Estimated by a model fitted to DFT

Task: estimate the surrogate r2SCAN+rVV10 result for a cubic MgAg(100)/tetragonal Pt2Si(100) stack.
Answer: W_sep 2.79 J m-2

Q: What does surrogate r2SCAN+rVV10 give for Pm-3m NbRh3(100) on C2/m Pt3Si(110)?
A: The W_sep is 4.76 J m-2.